formula, space group, system, functional, result
Ca3FeO4(010) slab, Cm, from the bulk band edges, ML-HSE06, ionization energy 3.7 eV
cubic AlAs(110)/tetragonal SnO2(110) interface, -, -, ML-r2SCAN+rVV10 with HSE06 band edges, valence offset (film less substrate) 2.5 eV